Estimated by a model fitted to DFT

{"compound": "rhombohedral NaTlO2(10-14) on orthorhombic Ca2SiO4(100)", "method": "estimated r2SCAN+rVV10", "work per unit area to separate the interface into two free surfaces [J/m²]": 0.9}
{"compound": "tetragonal K2MgH4(001) on B3 AlSb(100)", "method": "estimated r2SCAN+rVV10", "work per unit area to separate the interface into two free surfaces [J/m²]": 0.6}
{"compound": "tetragonal TiAl(001) on orthorhombic Ru4Si3(001)", "method": "estimated r2SCAN+rVV10", "work per unit area to separate the interface into two free surfaces [J/m²]": 4.8}
{"compound": "Fm-3m YH2(111) on C2/m NbAs2(20-1)", "method": "estimated r2SCAN+rVV10", "work per unit area to separate the interface into two free surfaces [J/m²]": 2.1}
{"compound": "tetragonal YSi2(001) on hexagonal Hf(0001)", "method": "estimated r2SCAN+rVV10", "work per unit area to separate the interface into two free surfaces [J/m²]": 3.9}
{"compound": "Pm-3m VTc(110) on Fm-3m CaSe(100)", "method": "estimated r2SCAN+rVV10", "remark": "this method failed a lab check: work of separation", "work per unit area to separate the interface into two free surfaces [J/m²]": 1.3}
{"compound": "orthorhombic PtSi(011) on tetragonal K2PtCl4(201)", "method": "estimated r2SCAN+rVV10", "remark": "this method failed a lab check: work of separation", "work per unit area to separate the interface into two free surfaces [J/m²]": 0.5}
{"compound": "Pm-3m NdCd(111) on P3121 AlPO4(0001)", "method": "estimated r2SCAN+rVV10", "remark": "this method failed a lab check: work of separation", "work per unit area to separate the interface into two free surfaces [J/m²]": 2.2}
{"compound": "tetragonal Zr2Si(101) on cubic MgS(100)", "method": "estimated r2SCAN+rVV10", "remark": "this method failed a lab check: work of separation", "work per unit area to separate the interface into two free surfaces [J/m²]": 1.1}
{"compound": "hexagonal YGa2(10-11) on orthorhombic IrSi(010)", "method": "estimated r2SCAN+rVV10", "work per unit area to separate the interface into two free surfaces [J/m²]": 2.8}
{"compound": "hexagonal ZrB2(11-20) on hcp Er(10-10)", "method": "estimated r2SCAN+rVV10", "work per unit area to separate the interface into two free surfaces [J/m²]": 4.1}
{"compound": "Pm-3m Ti3AlN(110) on Im-3m Cr(100)", "method": "estimated r2SCAN+rVV10", "work per unit area to separate the interface into two free surfaces [J/m²]": 3.8}
{"compound": "hexagonal WC(10-11) on face-centered cubic Al(111)", "method": "estimated r2SCAN+rVV10", "work per unit area to separate the interface into two free surfaces [J/m²]": 3.9}
{"compound": "orthorhombic TiSi(001) on rhombohedral PdCoO2(0001)", "method": "estimated r2SCAN+rVV10", "work per unit area to separate the interface into two free surfaces [J/m²]": 4.9}
{"compound": "C49 ZrSi2(021) on orthorhombic TlAgTe(100)", "method": "estimated r2SCAN+rVV10", "remark": "this method failed a lab check: work of separation", "work per unit area to separate the interface into two free surfaces [J/m²]": 0.9}
{"compound": "rhombohedral BaSnF6(10-10) on rhombohedral perovskite PrAlO3(01-12)", "method": "estimated r2SCAN+rVV10", "work per unit area to separate the interface into two free surfaces [J/m²]": 1.3}